Values estimated by a neural network for known or invented materials (not calculations).

With ML-DD-RSH-CAM, we obtain for $\mathrm{Zn_{Se}}$ in monoclinic ZnCd$_2$Se$_3$ (#9) (remark: further charges may be stable) a transition level above valence band (+1/0) of 1.9 eV.